compound & space group & theory & valence-band spin-splitting energy [meV] \\
\hline
K2LiAsO4 & C2/m & ML-r²SCAN + SOC & 0.00 \\
Ca8Sb5PbI2Br & P-6 & ML-r²SCAN + SOC & 0.03 \\
C8H9F8N4NiSb & P4/nmm & ML-r²SCAN + SOC & 0.00 \\
MgBiO(PO4) & P-1 & ML-r²SCAN + SOC & 0.00 \\
BaIBr & Pnma & ML-r²SCAN + SOC & 0.00 \\
C22H16CoN14S2 & P-1 & ML-r²SCAN + SOC & 0.00 \\
CsRbLi2S2 & P4mm & ML-r²SCAN + SOC & 0.05 \\
NaAgZn2Cl6 & C2/c & ML-r²SCAN + SOC & 0.00 \\
InGa4S7 & Pmn21 & ML-r²SCAN + SOC & 1.25 \\
YSc3C2Se2 & P3m1 & ML-r²SCAN + SOC & 0.03 \\
B6AsP5 & C2 & ML-r²SCAN + SOC & 0.03 \\
C18H17NCu4 & P21 & ML-r²SCAN + SOC & 1.35 \\
Fr4AgCl5 & Pnma & ML-r²SCAN + SOC & 0.00 \\
Cs4Zr5O12 & R-3m & ML-r²SCAN + SOC & 0.00 \\
Ge2Re6S11 & R-3c & ML-r²SCAN + SOC & 0.00 \\
CH5N3 & P212121 & ML-r²SCAN + SOC & 0.01 \\
MgAu2F12 & P-4m2 & ML-r²SCAN + SOC & 0.00 \\
Se2H2 & P21/c & ML-r²SCAN + SOC & 0.00 \\
CaIn2Cl4 & C2/m & ML-r²SCAN + SOC & 0.00 \\
C5H10N2O2 & P21/c & ML-r²SCAN + SOC & 0.00 \\
Li2Hg2H3Cl9 & P1 & ML-r²SCAN + SOC & 3.01 \\
Bi5LiO8 & F-43m & ML-r²SCAN + SOC & 2.71 \\
Li3WO3Cl3 & R3 & ML-r²SCAN + SOC & 5.19 \\
Li3IBr2 & P-3m1 & ML-r²SCAN + SOC & 0.00 \\